Properties predicted by machine learning for materials that may not exist (not first-principles results).

compound  theory  remark  energy of formation from the elements [eV atom⁻¹]
a-Fe₈₉Pb₁₁  ML-r2SCAN  a learned potential made the glass  0.2
non-crystalline La₀.₇₉Hf₀.₂₁OxNy (N/(N+O) = 0.58)  ML-r2SCAN+rVV10  a learned potential made the glass  -2.4
amorphous Hf48Co26Si13Zr13 oxide  ML-r2SCAN+rVV10  a learned potential made the glass  -3.2
non-crystalline Sn₀.₄₄La₀.₂₅In₀.₂₁Zr₀.₁O₁.₇₇  ML-r2SCAN+rVV10  a learned potential made the glass  -2.5
non-crystalline Si₀.₅₇H₀.₂C₀.₁₉N₀.₀₄ (1.728 g/cc)  ML-r2SCAN+rVV10  a learned potential made the glass  0.2
a-Ta₂₁Zn₇₉  ML-r2SCAN  a learned potential made the glass  0.1
amorphous Hf72Mg28 oxide  ML-r2SCAN+rVV10  a learned potential made the glass  -3.6
non-crystalline S₁₃Se₈₇  ML-r2SCAN+rVV10  a learned potential made the glass  0.1
non-crystalline S₅₂Te₄₈  ML-r2SCAN+rVV10  a learned potential made the glass  0.1
non-crystalline Si₀.₆₇Zr₀.₃₃O₂  ML-r2SCAN+rVV10  a learned potential made the glass  -3.2
amorphous Ta75Si25 oxide  ML-r2SCAN+rVV10  a learned potential made the glass  -3.0
non-crystalline Sn₀.₄₅Si₀.₄₂Ge₀.₁₃O₂  ML-r2SCAN+rVV10  a learned potential made the glass  -2.2
non-crystalline Ta₀.₄₇Nb₀.₄₄Hf₀.₀₉O₂.₄₅₅  ML-r2SCAN+rVV10  a learned potential made the glass  -3.0
amorphous Co63B19Si18  ML-r2SCAN  a learned potential made the glass  -0.1
non-crystalline Sn₀.₇₉In₀.₁₃Ga₀.₀₈O₁.₈₉₅  ML-r2SCAN+rVV10  a learned potential made the glass  -1.8
amorphous Al52Si48 oxynitride with 27% N  ML-r2SCAN+rVV10  a learned potential made the glass  -2.5